Estimates from a network trained on simulations for real and hypothetical materials (not calculations):

| compound | functional | result |
|---|---|---|
| rhenium monosilicide/Cd$_2$SeTe (001) contact | ML-DFT (r2SCAN) | γ$_{int}$ 1.62 J m-2 |
| bismuth (01-12)–single-layer gallium selenide interface | ML-r²SCAN+rVV10 | work per unit area to rigidly separate the interface 0.28 J m-2 |